Machine-learning estimates for known or invented materials (not first-principles results).

| Formula | Theory | Remark | Conduction band offset (barrier for electrons) [eV] |
|---|---|---|---|
| film of a-AsO₀.₆N₀.₆ on 4H-SiC | ML-r2SCAN with hybrid band edges | a learned potential made the glass; this method failed a lab check | 0.49 |